Ac3BiTe3 [R3c] was studied in ML-r2SCAN+rVV10, where its predicted bandgap energy equals 0.97 eV.
Tl2NiMnO6 [Ibca] was studied in ML-r2SCAN+U, where its m_e* equals 0.39 m_e.
The (011) surface of TbMgGa [Pnma] was studied in ML-r2SCAN meta-GGA, where its NH3 adsorption energy using the regularized-restored SCAN (r²SCAN) functional equals -1.08 eV.
Within ML-HSE06 + SOC, the InAs/In0.1875Al0.6875Ga0.125Sb interface, coherently strained to (001)-oriented In0.25Ga0.75As (remark: this method failed a lab check) is found to have a valence band discontinuity ΔE_v (positive if higher in InAs) of -0.56 eV.
HfTa2Pd9 [I4/mmm] was studied in ML-r2SCAN meta-GGA, where its B_0 equals 212 GPa.
Within ML-r2SCAN meta-GGA, MgNiAg [Fddd] is found to have a shear modulus G of 37.0 GPa.
Within ML-r2SCAN+rVV10, the (010) face of Ba3AlAs3P4 [P1] (from the bulk band edges) is found to have an ionization potential of 3.55 eV.
glassy 54GeO2-46ZrO2 (mol%) was studied in ML-r2SCAN+rVV10 (remark: a learned potential made the glass), where its per-atom formation energy equals -2.60 eV/atom.
ScZrAg6 [Pmm2] was studied in ML-r2SCAN meta-GGA, where its intraband plasma frequency equals 3.74 eV.
Within ML-r2SCAN meta-GGA, an amorphous SiO2–HfO2 dielectric stack incorporating a layer of Ac–P–O with cation fractions of 75% Ac and 25% P (remark: a learned potential made the glass; this method failed a lab check; the HfO2 is largely crystalline) is found to have a shift in threshold voltage of -0.564 V.
glassy 78.9SiO2-14.3Al2O3-6.9TiO2 (mol%) was studied in ML-r2SCAN meta-GGA (remark: a learned potential made the glass), where its ΔE_form equals -2.96 eV/atom.
S-site N (N_S) in RbAg3S2 [C2/m] (growth conditions giving the lowest defect formation energy) was studied in ML-r2SCAN with HSE06 band edges (remark: further charges may be stable), where its formation energy (E_F = E_g/2) equals 4.42 eV.
Within ML-r2SCAN with HSE06's shift, glassy Sb61Y5S23Te11 (remark: a learned potential made the glass; this method failed a lab check) is found to have a predicted E_Tauc of 0.47 eV.
Within an ML model of the study of adsorption in HSE06+D4 (starting from r2SCAN's structures), the (10-11) face of PdPtAl [P6_3/mmc] is found to have an energy change on hydrogen adsorption using the HSE06 hybrid functional with Grimme's D4 dispersion of -0.63 eV.
The (10-1) face of KSmW2O8 [C2/m] (from the bulk band edges) was studied in ML-r2SCAN meta-GGA (remark: 4f levels left out), where its ionization potential equals 7.15 eV.
glassy 58.3Al2O3-26.9Y2O3-14.8SrO (mol%) was studied in ML-r2SCAN+rVV10 (remark: a learned potential made the glass), where its E equals 116 GPa.
The (10-10) face of Li6AgCd2 [R-3m] was studied in ML-r2SCAN meta-GGA, where its vacuum work function equals 3.04 eV.
Pt2CuAs [P4/mmm] was studied in ML-r2SCAN, from the Fermi surface, where its ⟨ω_p⟩ equals 5.41 eV.
a film of Ir(001) on SrMoO4(001) was studied in ML-r2SCAN+rVV10 (remark: this method failed a lab check), where its ideal work of separation (W_sep) equals 1.10 J m-2.
Within ML-r2SCAN+rVV10, glassy P10Sb14Se63Te13 (remark: a learned potential made the glass) is found to have an E of 17.0 GPa.
Within ML-r2SCAN+rVV10, a bilayer of LiNd(OH)4 (remark: this method failed a lab check) is found to have an interfacial work of separation of 0.539 J m-2.
a film of KBiS2(10-14) (R-3m) on MgSe2(110) (Pa-3) was studied in ML-r2SCAN+rVV10 (remark: this method failed a lab check), where its separation work equals 0.53 J m-2.
Within ML-r2SCAN+rVV10, P41212 SiO2(001) on Ia-3 Gd2O3(110) (remark: this method failed a lab check) is found to have a separation work of 2.54 J m-2.
Within ML-r2SCAN meta-GGA, an amorphous SiO2–HfO2 dielectric stack incorporating a layer of Lu–Sm–O with cation fractions of 50% Lu and 50% Sm (remark: a learned potential made the glass; this method failed a lab check; the HfO2 is largely crystalline) is found to have a shift in threshold voltage of -0.369 V.